{"compound": "monoclinic Zn2Y6Ca2S3O22", "space_group": "C2/c, No. 15", "system": "Y vacancy defect, in the growth that favours it most", "method": "ML-r²SCAN with HSE06 band edges", "remark": "further charges may be stable", "formation energy with Fermi level in mid gap [eV]": 0.47}
{"compound": "triclinic ErP5O14", "space_group": "P-1, No. 2", "method": "ML-r²SCAN", "mean electron mass [m_e]": 0.56}
{"compound": "Mg3Au4Al", "space_group": "P4/mmm", "method": "ML-r²SCAN", "bulk modulus [GPa]": 102}
{"compound": "Cu(001) on CaTiO3(100) (orthorhombic perovskite structure)", "method": "ML-r²SCAN+rVV10 with HSE06 band edges", "electron barrier [eV]": 0.18}
{"compound": "As(01-12)–single-layer Bi2Te3 interface", "method": "ML-r²SCAN+rVV10 with HSE06 band edges", "remark": "this method failed a lab check", "electron barrier [eV]": -0.53}
{"compound": "trigonal ThNaCsCl6", "space_group": "P-31c, No. 163", "method": "ML-r²SCAN+rVV10", "mean electron mass [m_e]": 38}
{"compound": "amorphous Te32Ge51Ga17", "method": "ML-r²SCAN", "remark": "a learned potential made the glass", "static dielectric constant": 22.3}
{"compound": "orthorhombic MoBr3(111) surface", "space_group": "Fddd, No. 70", "method": "ML-r²SCAN+U", "ionization energy [eV]": 6.42}